Calculated results with some random noise added

Crystal & Space group & Case & Theory & Result \\
\hline
diamond cubic Si & Fd-3m & substitutional Sb on the Si sublattice next to a C interstitial & approximate HSE06 & complex binding energy for total charge -1 0.87 eV \\
theta-Al2O3 & - & nearest-neighbour pair of N occupying one O site and the H interstitial & approximate HSE06 & binding energy at E_F = mid-gap 2.11 eV \\